Estimated by a model fitted to DFT

Q: What does ML-estimated HSE06 give for Br migration by the interstitial mechanism in GeO2 in P3121 (α-quartz, charge +3)?
A: The migration barrier is 1.23 eV.